Learned estimates of DFT results for materials that may not exist (not calculations)

When gold (111) bonded to Al-terminated Ta2AlC (0001) is calculated with ML-r2SCAN+rVV10 (remark: this method failed a lab check), the interfacial work of separation is 3.28 J m-2. When rhodium (001) bonded to Ga-terminated Ti2GaC (0001) is calculated with ML-r2SCAN+rVV10 (remark: this method failed a lab check), the interfacial work of separation is 4.99 J m-2. We ran ML-r2SCAN+rVV10 on lead (001) bonded to sodium chloride (001) (remark: this method failed a lab check) and found that its interfacial work of separation is 0.22 J m-2. We ran ML-r2SCAN+rVV10 on cadmium (0001) bonded to molybdenum diboride (01−12) (remark: this method failed a lab check) and found that its interfacial work of separation is 2.10 J m-2. When sodium (110) bonded to bixbyite-type indium oxide (110) is calculated with ML-r2SCAN+rVV10 (remark: this method failed a lab check), the interfacial work of separation is 1.56 J m-2. When lanthanum (111) bonded to yttrium oxide (110) is calculated with ML-r2SCAN+rVV10 (remark: this method failed a lab check), the interfacial work of separation is 1.39 J m-2. When zirconium (0001) bonded to tungsten dioxide (111) is calculated with ML-r2SCAN+rVV10 (remark: this method failed a lab check), the interfacial work of separation is 3.37 J m-2. When Zr(0001) on Nb2O5(111) (B-type pentoxide structure) is calculated with ML-r2SCAN+rVV10 (remark: this method failed a lab check), the interfacial work of separation is 3.51 J m-2. We ran ML-r2SCAN+rVV10 on cerium (001) bonded to C54-type titanium disilicide (001) (remark: this method failed a lab check) and found that its interfacial work of separation is 2.97 J m-2. We ran ML-r2SCAN+rVV10 on CuAu(101) on NaTaO3(120) (orthorhombic perovskite structure) (remark: this method failed a lab check) and found that its interfacial work of separation is 0.59 J m-2. We ran ML-r2SCAN+rVV10 on chromium (110) bonded to tellurium dioxide (101) (remark: this method failed a lab check) and found that its interfacial work of separation is 3.04 J m-2. When Rh(001) on WSi2(110) (molybdenum disilicide structure) is calculated with ML-r2SCAN+rVV10 (remark: this method failed a lab check), the interfacial work of separation is 5.40 J m-2. When iridium (111) bonded to B-terminated hafnium diboride (0001) is calculated with ML-r2SCAN+rVV10 (remark: this method failed a lab check), the interfacial work of separation is 4.85 J m-2. When Zn(0001) on Ti-ended Ti3SiC2(0001) (312 MAX structure) is calculated with ML-r2SCAN+rVV10 (remark: this method failed a lab check), the interfacial work of separation is 3.50 J m-2. We ran ML-r2SCAN+rVV10 on TiAl(101) on LaScO3(001) (orthorhombic perovskite structure) (remark: this method failed a lab check) and found that its interfacial work of separation is 1.82 J m-2. When Ir(001) on Mo2N(001) (anti-anatase structure) is calculated with ML-r2SCAN+rVV10 (remark: this method failed a lab check), the interfacial work of separation is 4.72 J m-2. When calcium (001) bonded to pentamolybdenum trisilicide (101) is calculated with ML-r2SCAN+rVV10 (remark: this method failed a lab check), the interfacial work of separation is 2.20 J m-2. We ran ML-r2SCAN+rVV10 on indium (101) bonded to Ru-terminated ruthenium monosilicide (111) (remark: this method failed a lab check) and found that its interfacial work of separation is 2.08 J m-2. We ran ML-r2SCAN+rVV10 on chromium (110) bonded to hafnium carbide (110) (remark: this method failed a lab check) and found that its interfacial work of separation is 4.64 J m-2. We ran ML-r2SCAN+rVV10 on platinum (001) bonded to dinickel silicide (101) (remark: this method failed a lab check) and found that its interfacial work of separation is 4.37 J m-2. We ran ML-r2SCAN+rVV10 on Ir(111) on Al-ended Ta2AlC(0001) (211 MAX structure) (remark: this method failed a lab check) and found that its interfacial work of separation is 5.11 J m-2. We ran ML-r2SCAN+rVV10 on AgMg(110) on Al-ended LiAlO2(101) (γ-LiAlO2 structure) (remark: this method failed a lab check) and found that its interfacial work of separation is 1.57 J m-2. When Ba(110) on Zr-ended CaZrO3(010) (orthorhombic perovskite structure) is calculated with ML-r2SCAN+rVV10 (remark: this method failed a lab check), the interfacial work of separation is 1.27 J m-2. We ran ML-r2SCAN+rVV10 on cadmium (0001) bonded to B-terminated niobium diboride (0001) (remark: this method failed a lab check) and found that its interfacial work of separation is 1.65 J m-2.